Learned estimates of DFT results for known or invented materials:

With ML-r2SCAN, we obtain for the a-SiO2/a-HfO2 interface with TeO_x interlayer (Te dose 10.9×10¹⁴ cm⁻²) (remark: a learned potential made the glass; this method failed a lab check; the HfO2 is largely crystalline) a shift in threshold voltage of -0.91 V.

With ML-r2SCAN, we obtain for a-SiO2/(Sr,U)O_x/a-HfO2 (Sr:U = 75:25 in the interlayer) (remark: a learned potential made the glass; this method failed a lab check; the HfO2 is largely crystalline) a shift in threshold voltage of -0.75 V.

Calculations on amorphous SiO2/HfO2 with an oxide layer of 50% Al and 50% P with ML-r2SCAN (remark: a learned potential made the glass; this method failed a lab check; the HfO2 is largely crystalline) yield a shift in threshold voltage of -0.10 V.

With ML-r2SCAN, we obtain for SiO2/HfO2 (amorphous, oxide dipole layer with Gd/Na = 50/50, Gd + Na dose: 10.9×10¹⁴ atoms/cm²) (remark: a learned potential made the glass; this method failed a lab check; the HfO2 is largely crystalline) a shift in threshold voltage of -1.10 V.

With ML-r2SCAN, we obtain for a-SiO2/(Ge,Ga)O_x/a-HfO2 (Ge:Ga = 75:25 in the interlayer) (remark: a learned potential made the glass; this method failed a lab check; the HfO2 is largely crystalline) a shift in threshold voltage of -0.01 V.

With ML-r2SCAN, we obtain for amorphous SiO2/HfO2 with an oxide layer of 50% Lu and 50% Mo (remark: a learned potential made the glass; this method failed a lab check; the HfO2 is largely crystalline) a shift in threshold voltage of -0.12 V.

Calculations on a-SiO2/(Nd,Mo)O_x/a-HfO2 (Nd:Mo = 75:25 in the interlayer) with ML-r2SCAN (remark: a learned potential made the glass; this method failed a lab check; the HfO2 is largely crystalline) yield a shift in threshold voltage of -0.45 V.

Calculations on amorphous SiO2/HfO2 with an oxide layer of 75% Ac and 25% Ce with ML-r2SCAN (remark: a learned potential made the glass; this method failed a lab check; the HfO2 is largely crystalline) yield a shift in threshold voltage of -0.56 V.

With ML-r2SCAN, we obtain for a-SiO2/(Ac,P)O_x/a-HfO2 (Ac:P = 50:50 in the interlayer) (remark: a learned potential made the glass; this method failed a lab check; the HfO2 is largely crystalline) a shift in threshold voltage of -0.50 V.

With ML-r2SCAN, we obtain for SiO2/HfO2 (amorphous, oxide dipole layer with La/Zr = 50/50, La + Zr dose: 3.6×10¹⁴ atoms/cm²) (remark: a learned potential made the glass; this method failed a lab check; the HfO2 is largely crystalline) a shift in threshold voltage of -0.40 V.

Calculations on a-SiO2/(P,Sc)O_x/a-HfO2 (P:Sc = 75:25 in the interlayer) with ML-r2SCAN (remark: a learned potential made the glass; this method failed a lab check; the HfO2 is largely crystalline) yield a shift in threshold voltage of -0.39 V.

With ML-r2SCAN, we obtain for a-SiO2/(Sn,Zr)O_x/a-HfO2 (Sn:Zr = 50:50 in the interlayer) (remark: a learned potential made the glass; this method failed a lab check; the HfO2 is largely crystalline) a shift in threshold voltage of -0.10 V.

Calculations on amorphous SiO2/HfO2 with an oxide layer of 75% Pr and 25% Ag with ML-r2SCAN (remark: a learned potential made the glass; this method failed a lab check; the HfO2 is largely crystalline) yield a shift in threshold voltage of -0.79 V.

With ML-r2SCAN, we obtain for a-SiO2/(Bi,Ba)O_x/a-HfO2 (Bi:Ba = 75:25 in the interlayer) (remark: a learned potential made the glass; this method failed a lab check; the HfO2 is largely crystalline) a shift in threshold voltage of -0.99 V.

With ML-r2SCAN, we obtain for a-SiO2/(La,Sr)O_x/a-HfO2 (La:Sr = 75:25 in the interlayer) (remark: a learned potential made the glass; this method failed a lab check; the HfO2 is largely crystalline) a shift in threshold voltage of -0.82 V.

Calculations on a-SiO2/(Ce,Dy)O_x/a-HfO2 (Ce:Dy = 75:25 in the interlayer) with ML-r2SCAN (remark: a learned potential made the glass; this method failed a lab check; the HfO2 is largely crystalline) yield a shift in threshold voltage of -0.46 V.